formula	theory	remark	result
InGaAs2 covered by amorphous Nd0.9B0.1O1.5	ML-r²SCAN with hybrid band edges	a learned potential made the glass; this method failed a lab check; 4f levels left out	conduction band offset ΔEc (positive if lower in InGaAs2) 2.68 eV
amorphous Zr0.8Ti0.2O1.6 on InP	ML-r²SCAN with hybrid band edges	a learned potential made the glass; this method failed a lab check	conduction band offset ΔEc (positive if lower in InP) 1.81 eV
4H-SiC covered by amorphous Hf0.9La0.1O1.95	ML-r²SCAN with hybrid band edges	a learned potential made the glass; this method failed a lab check	conduction band offset ΔEc (positive if lower in 4H-SiC) 0.83 eV
1L-MoSe2 covered by amorphous Ti0.4Si0.6O2	ML-r²SCAN with hybrid band edges	a learned potential made the glass; this method failed a lab check	conduction band offset ΔEc (positive if lower in MoSe2) 0.86 eV